crystal; space group; system; functional; result
MnSn3I8; R-3m; -; ML-r²SCAN+U+rVV10 shifted to the HSE06 gap; direct optical absorption onset E_onset at 1 μm⁻¹ 2.9 eV
Ba14Ca7Te7P2O47; I4/mmm; at 300 K; ML-r²SCAN; phonon thermal conductivity parallel to c 1.0 W/m-K
Cs2MnNbAu2F15; C2/c; -; ML-r²SCAN+SOC; r2SCAN E_g w/ SOC 0.9 eV
Al3MnRu; Pm-3m, cubic; -; ML-r²SCAN; abs. cross section per particle volume (small sphere in water, 400–700 nm) 17 μm²/μm³